Calculated results with some random noise added

{"compound": "β-Ga₂O₃", "space_group": "No. 12", "system": "substitutional C on the O site complexed with substitutional Al on the Ga site", "method": "approximate HSE", "transition level ε(0/−) measured from the VBM [eV]": 3.28}
{"compound": "wurtzite AlN", "system": "N-site vacancy complexed with substitutional Ga on the Al site", "method": "approximate HSE", "transition level ε(−/2−) measured from the VBM [eV]": 5.13}
{"compound": "B3 AlAs", "system": "As-site vacancy complexed with substitutional Si on the Al site", "method": "approximate HSE", "remark": "Si_Al–v_As can rearrange into a lower defect", "transition level ε(2+/0) measured from the VBM [eV]": 1.3}
{"compound": "4H-SiC", "system": "substitutional Be on the Si site complexed with substitutional As on the Si site", "method": "approximate HSE", "remark": "at or just beyond a band edge in HSE06", "transition level ε(+/0) measured from the VBM [eV]": -0.02}
{"compound": "cuprite Cu₂O", "system": "substitutional N on the O site", "method": "approximate HSE", "transition level ε(+/0) measured from the VBM [eV]": -0.42}
{"compound": "theta-Al₂O₃", "system": "interstitial H complexed with substitutional Hf on the Al site", "method": "approximate HSE", "transition level ε(−/2−) measured from the VBM [eV]": 6.55}
{"compound": "CuAu-I ordered InGaAs₂", "space_group": "No. 115", "system": "Ga-site vacancy complexed with substitutional Zn on the Ga site, ordered alloy", "method": "approximate HSE", "remark": "Zn_Ga–v_Ga(-1) can rearrange into a lower defect; Zn_Ga–v_Ga(-2) is lower with its parts further apart; the host may rearrange around Zn_Ga–v_Ga(-2); Zn_Ga–v_Ga can rearrange into a lower defect", "transition level ε(−/2−) measured from the VBM [eV]": -0.16}
{"compound": "HfZrO₄", "space_group": "No. 7", "system": "substitutional Al on the Hf site, ordered alloy", "method": "approximate HSE", "remark": "the host may rearrange around Al_Hf(+1)", "transition level ε(+/0) measured from the VBM [eV]": 0.45}
{"compound": "low quartz (SiO₂)", "system": "substitutional N on the O site complexed with substitutional C on the O site", "method": "approximate HSE", "remark": "C_O–N_O(+3) may not be converged; the host may rearrange around C_O–N_O(+3)", "transition level ε(3+/+) measured from the VBM [eV]": 1.21}
{"compound": "diamond cubic Si", "space_group": "No. 227", "system": "interstitial Fe complexed with a substitutional In dopant", "method": "approximate HSE", "transition level ε(+/0) measured from the VBM [eV]": -0.08}
{"compound": "InGaZnO₄", "space_group": "No. 10", "system": "interstitial F complexed with substitutional Al on the Ga site, ordered alloy", "method": "approximate HSE", "remark": "Al_Ga–F_i(+1) can rearrange into a lower defect; Al_Ga–F_i can rearrange into a lower defect", "transition level ε(+/0) measured from the VBM [eV]": 0.25}
{"compound": "fluorite CaF₂", "system": "interstitial H complexed with a F interstitial", "method": "approximate HSE", "transition level ε(+/0) measured from the VBM [eV]": 0}